The following values are all machine-learning estimates of the named functional's results, rather than calculations or measurements. Some random noise has been added.

With ML-estimated HSE06, the pair binding energy (energy of the isolated neutral defects minus that of the neutral pair) for Hf substituting for Si and the Bi_Ge substitutional defect side by side in SiGe is about 1.31 eV.
According to ML-estimated r2SCAN, the bulk-to-interface transfer energy (dopant energy at the best interface site minus that in the semiconductor) for the Sc interstitial in the interfacial region of PtSn2 (relaxed from COD 1539835)/Si(001) (remark: an idealized interface) equals -2.9 eV.
If you need the interfacial segregation energy for an interstitial H atom sitting between the WNi4 (relaxed from COD 1523560) film and the Si(001) surface (remark: an idealized interface), ML-estimated r2SCAN gives about -0.86 eV.
The predicted defect-pair binding energy (all species neutral, positive for attraction) for the Cl-on-O substitution and a single Sc interstitial side by side in LaAlO3 (R-3c), using ML-estimated HSE06, is 0.0 eV.
The value we adopt for the ML-estimated r2SCAN dopant segregation energy of the Mo_i defect at the interface between LaGe (relaxed from COD 7222537) and SiGe(110) (remark: an idealized interface) is about -1.60 eV.
As for one Mn atom in an interstitial position attached to the P2V cluster in silicon, the neutral-interstitial binding energy with ML-estimated HSE06 comes out at 2.78 eV.
